Estimated by a model fitted to DFT

Formula; Symmetry; Case; Functional; Remark; Result
β-Ga2O3; C2/m; Sr on Ga's site next to interstitial Fe; ML-HSE06; shallow levels aren't counted; ε(+2/+1) − E_V 0.31 eV
hexagonal La2O3; -; complex of a Be atom occupying a La site and interstitial Cl; estimated HSE06; shallow levels aren't counted; charge transition level (+1/0) below the conduction band minimum 4.09 eV
orthorhombic YF3; -; Hf_i [+2]; estimated HSE06; -; migration barrier 1.8 eV
C; Fd-3m; Fe migration by the interstitial mechanism, diamond-cubic, charge +1; ML-estimated r2SCAN; -; migration energy 0.98 eV
4H-SiC; P63mc; Ga on Si's site next to vanadium (V, which isn't a vacancy) on Si's site; ML-estimated HSE06; -; binding energy (positive if they attract) (Ga_Si(-1) + vanadium_Si(+1) → Ga_Si–vanadium_Si(0)) 0.61 eV
2H-MoS2; P63/mmc; F_S-Te_S pair; ML-estimated HSE06; -; equilibrium binding energy at the conduction band's bottom 0.44 eV
monoclinic HfO2; -; first-neighbour pair formed by Lu on the Hf sublattice and the Fe-on-Hf substitution; ML-HSE06; shallow levels aren't counted; ε(-2/-3) − E_V 3.66 eV
wurtzite BeO; -; Ge on Be's site next to interstitial Cu; estimated HSE06; -; binding energy (positive if they attract) (Fermi level at the conduction band's bottom) 0.77 eV
rutile TiO2; P42/mnm; single Ag atom replacing Ti and Al substituting for Ti on neighbouring sites; surrogate HSE06; -; charge-conserving binding energy for Ag_Ti(0) + Al_Ti(0) → Ag_Ti–Al_Ti(0) 0.68 eV
wurtzite GaN; -; Be substituting for Ga next to a Ni_i interstitial; ML-HSE06; -; binding energy in the neutral charge state 2.77 eV
θ-Al2O3; C2/m; As atom occupying an Al site next to a Ga atom occupying an Al site; ML-predicted HSE06; shallow levels aren't counted; transition level above valence band (+2/+1) 3.17 eV
HfZrO4; Pc; nearest-neighbour pair of Be at a site normally held by Hf and Ti substituting for Zr, an ordered alloy; surrogate HSE06; shallow levels aren't counted; position of the -3/-4 level above the VBM 5.41 eV
bixbyite In2O3; Ia-3; Na on In's site next to S on O's site; surrogate HSE06; -; binding energy (Fermi level at mid-gap) 3.42 eV
Y2O3; Ia-3; W_int carrying total charge 0, bixbyite; surrogate r2SCAN; -; hopping barrier for long-range diffusion 1.78 eV
zinc-blende ZnS; -; interstitial Li carrying total charge +1; ML-predicted HSE06; -; energy barrier for diffusion (excluding formation) 0.57 eV
zinc-blende InP; -; In vacancy immediately neighbouring substitutional N on the P site; ML-predicted HSE06; -; pair binding energy (N_P(0) + v_In(0) + h⁺ → N_P–v_In(+1)) 0.28 eV
wurtzite AlN; -; nearest-neighbour configuration of Hf substituting for Al and the As-on-N substitution; estimated HSE06; -; binding energy of the pair in charge state +3 -0.79 eV
rock-salt MgO; -; substitutional Sb on the Mg site in the first coordination shell of I occupying one O site; ML-estimated HSE06; shallow levels aren't counted; E_C − ε(+2/0) 1.66 eV
orthorhombic Si2N2O; -; N on the O sublattice directly beside the Hf_Si substitutional defect; surrogate HSE06; -; binding energy associated with Hf_Si(0) + N_O(+1) + h⁺ → Hf_Si–N_O(+2) 0.9 eV
wurtzite ZnO; P63mc; 1NN complex of Ag occupying one Zn site with a single Sc atom replacing Zn; ML-HSE06; shallow levels aren't counted; position of the +1/0 level above the VBM 0.72 eV
α-quartz silica; -; vanadium in an interstitial position complexed with O-site C; ML-HSE06; -; binding energy (positive if they attract) (C_O(-1) + vanadium_i(0) → C_O–vanadium_i(-1)) 3.56 eV
SnO; -; interstitial Pd atom carrying total charge 0, tetragonal; estimated r2SCAN; -; migration barrier 0.74 eV
SrTiO3; -; P_int, q = +3, tetragonal; estimated HSE06; -; migration barrier 1.19 eV
monoclinic ZrO2; -; Cl on O's site next to interstitial C; ML-HSE06; -; neutral complex dissociation energy 1.76 eV
Ge; Fd-3m; Ti on interstitial sites in charge state 0, diamond-cubic; estimated r2SCAN; -; migration barrier 1.19 eV
InGaZnO4; P2/m; nearest-neighbour configuration of one Mg atom in place of a host Zn atom and Re substituting for In, an ordered alloy; ML-predicted HSE06; shallow levels aren't counted; +3/+2 level relative to the VBM 1.71 eV
zinc-blende GaAs; -; Ge on Ga's site next to Si on As's site; ML-estimated HSE06; -; energy lowering upon pairing, Ge_Ga(+1) + Si_As(-1) → Ge_Ga–Si_As(0) 0.58 eV
diamond cubic Si; Fd-3m; Cr_i-Li_i complex; ML-estimated HSE06; shallow levels aren't counted; location of ε(+2/+1) above the valence band edge 0.63 eV
bixbyite Sc2O3; -; substitutional lutetium on the scandium sublattice paired with selenium replacing an oxygen atom; ML-estimated HSE06; shallow levels aren't counted; E(+2/0) − E_VBM 1.71 eV
GaSb; F-43m; interstitial B [0], zinc-blende; ML-estimated HSE06; -; rate-limiting migration barrier 0.74 eV
rutile SnO2; P42/mnm; first-neighbour pair formed by a single O vacancy and substitutional P on the O site; estimated HSE06; -; binding energy of the pair in charge state +7 -2.33 eV
ceria (CeO2); Fm-3m; one C atom in place of a host O atom paired with Y on the Ce sublattice at nearest-neighbour distance; ML-HSE06; shallow levels aren't counted; -2/-3 ionization level above the VBM 3.07 eV